Approximate values: calculated results with some random noise added.

In this work, the electron barrier height shift for the Sn-for-Si substitution at plane 4, site 1 (4-fold coordinated by Si) in a-Zr0.50Si0.50-on-Si contact sample 2 at the approximate r2SCAN (Ansatz, on VASP's structure, cells: 4, spin orbit: False) level is 0.4 eV.
Approximate HSE06 (VASP, unrelaxed, k points: 2, spin: True) | the P-for-Si substitution at plane 2, site 1 (4-fold coordinated by Si) in a-Co0.50Si0.50-on-Si contact sample 2 | electron barrier height shift | about -0.6 eV
Within approximate r2SCAN (VASP, relaxed, k points: 4), the electron barrier height shift for the B-for-Si substitution at plane 3, site 1 (4-fold coordinated by Si) in a-Ti0.50Si0.50-on-Si contact sample 26 comes to 0.27 eV.
With approximate r2SCAN (VASP, relaxed), the electron barrier height shift for Se for Si in the film (site 9, with 5 Ti and 1 Si as neighbours) at a contact of amorphous Ti0.50Si0.50 on Si, sample 10 is about -0.01 eV.
Going by approximate r2SCAN (Ansatz, on VASP's structure), the electron barrier height shift for P for Si in plane 3 (site 1, with 2 Ge and 2 Si as neighbours) at a contact of amorphous Ti0.50(Si,Ge)0.50 on Si0.5Ge0.5, sample 3 should be about -0.4 eV.
